compound, symmetry, system, method, remark, result
Li₅YS₄, C2/m, -, ML-r2SCAN+rVV10, -, formation energy per atom -1.7 eV atom⁻¹
amorphous Ni79Ca21 oxynitride with 51% N, -, -, ML-r2SCAN with HSE06's shift, a learned potential made the glass; this method failed a lab check, predicted Tauc gap 2.9 eV
CoIn2SnO6, R3, (0001) surface, ML-r2SCAN meta-GGA, -, ionisation energy 5.2 eV
NdMgSn, I4/mmm, -, ML-r2SCAN meta-GGA, -, shear modulus μ 40 GPa
"Si (001)/V₂C interface, with Pt segregation", -, -, ML-r2SCAN with HSE06 band edges, this method failed a lab check, φBn 0.6 eV
Hf₂Pt₉Ag, P4/mmm, -, ML-r2SCAN meta-GGA, -, formation energy per atom -0.8 eV atom⁻¹
1L SnS₂ supported on Au (110), -, -, ML-r2SCAN+rVV10, -, work per unit area to rigidly separate the interface 0.8 J/m²
1L Bi₂Se₃ supported on Nb₂CS₂, -, -, ML-r2SCAN+rVV10, -, work per unit area to rigidly separate the interface 0.3 J/m²
GdGaPo₂, P6₃/mmc, "neutral vacant gallium site, Ga-rich", ML-r2SCAN meta-GGA, -, formation energy E_f 0.0 eV
amorphous Ge45S29W26 oxide, -, -, ML-r2SCAN meta-GGA, a learned potential made the glass, DC dielectric constant 6.9
Y₂NiAg(211) surface, Fm3̄m, -, ML-DFT (PBEsol), -, vacuum work function 3.2 eV
R-3m RbErS2(10-14) on P42/nmc ZrO2(100), -, -, ML-r2SCAN+rVV10 with HSE06 band edges, 4f levels left out, valence band discontinuity ΔEv (positive if higher in the film) 2.0 eV
MgS₁₋ₓTeₓ (x = 0.6875)/AlₓGa₁₋ₓSb (x = 0.5625) heterojunction grown on InAs(110), -, -, ML-HSE06 + SOC, this method failed a lab check, valence band discontinuity ΔEv (positive if higher in the first layer) -1.5 eV
PbBiO(PO₄), P1̄, -, ML-r2SCAN meta-GGA, -, hole effective mass 2.5 m_0
RbNaFe2Se2O2, P-1, "(1-10) surface, from the bulk band edges", ML-r2SCAN+U, -, ionisation energy 5.0 eV
CsLiSrCl₄, P2₁/m, -, ML-r2SCAN+rVV10, -, average electron effective mass 0.5 m_0
"melt-quenched amorphous Te-Sb-As (30 at.% Sb and 25 at.% As, balance Te)", -, -, ML-r2SCAN+rVV10, a learned potential made the glass, mass density 5.7 g/cm3
Zr₃Ag electrode on a-Al₂O₃, -, -, ML-r2SCAN meta-GGA, a learned potential made the glass; this method failed a lab check, effective work function (EWF) 3.7 eV
ZnₓCd₁₋ₓSe (x = 0.3125)/AlAs₁₋ₓSbₓ (x = 0.4375) heterojunction grown on InP(001), -, -, ML-HSE06 + SOC, this method failed a lab check, conduction band discontinuity ΔEc (positive if higher in the second layer) 0.9 eV
Zn₂U₅N₄, P3̄m1, -, ML-r2SCAN+rVV10, -, shear modulus μ 66 GPa
PtAl (111)/CuBSe₂ (110), -, -, ML-r2SCAN+rVV10 with HSE06 band edges, this method failed a lab check, φBn 1.6 eV
Sc₃TiV₂Co₄C₄, P3̄m1, -, ML-r2SCAN meta-GGA, -, shear modulus μ 91 GPa
BaSrYNbO6, P-1, (010) surface, ML-RPBE, -, ΔE_H (RPBE) 0.4 eV
AlGaSb₂ (110)/TaIr interface, -, -, ML-r2SCAN meta-GGA, -, specific interfacial energy 0.9 J/m²